At the ML-HSEsol level, PbSmCs6F11 [Pca21, No. 29] shows a static dielectric constant of 9.1.